Estimated by a model fitted to DFT

[estimated DFT-r2SCAN] SiC (F-43m), Y migration by the interstitial mechanism, 3C, charge +1: migration barrier = 1.82 eV
[surrogate DFT-HSE06] baddeleyite (zirconia), As-Zn pair (As_{O}–Zn_{Zr}) (remark: shallow levels aren't counted): (+/−) CTL above the VBM = 2.88 eV